## Mg<sub>5</sub>V<sub>2</sub>As<sub>3</sub>F<sub>7</sub> in P4<sub>1</sub>22
ML-r2SCAN meta-GGA results
E(VB) − E(VB−1): 0.004 eV

## CeMgZn<sub>2</sub> in Fm-3m
ML-r2SCAN meta-GGA results
speed of longitudinal sound waves: 4.29 km s⁻¹

## YbTl in P63/mmc
ML-r2SCAN meta-GGA results
solar absorptivity of the opaque material: 33.3 %

## Cr2In3Cu6Bi3S4O6 in P21/c, at 300 K
ML-r2SCAN meta-GGA results
lattice thermal conductivity: 1.06 W m-1 K-1

## In<sub>3</sub>Pd<sub>2</sub>Se<sub>8</sub> in C2/m
ML-r2SCAN meta-GGA results
ε″ (interband, 1.25 eV): 11.3

## Tl4CoSi2O7 in P-1
ML-r2SCAN+U shifted to the HSE06 gap results
RI at 589 nm: 2.22

## Ag<sub>3</sub>ScHf<sub>2</sub>O<sub>7</sub> in P6<sub>3</sub>/mmc, calculated at 300 K
ML-r2SCAN meta-GGA results
volumetric heat capacity at constant volume: 2.29 MJ/(m³ K)

## GaAs<sub>0.3125</sub>Sb<sub>0.6875</sub>/GaAs<sub>0.0625</sub>Sb<sub>0.9375</sub> interface, strained to GaSb (001)
ML-HSE06 + spin-orbit coupling results
predicted bandgap of GaAs<sub>0.3125</sub>Sb<sub>0.6875</sub>: 0.317 eV